formula	space group	system	functional	remark	result
(11-22)-oriented Mg6MnN5 surface	P6_3/mcm, hexagonal	-	ML-r²SCAN	-	surface energy 1.52 J/m2
Sc2ZnP2	Cm, monoclinic	neutral Zn vacancy, Zn-rich	ML-r²SCAN	-	formation energy 0.42 eV
MgMoV2Ge2	I4mm	-	ML-GGA-PBEsol	-	bulk modulus 147 GPa
La2O3-doped SiO2 glass (4.7 mol% La2O3)	-	-	ML-HSE	a learned potential made the glass	estimated gap with tail states 6.06 eV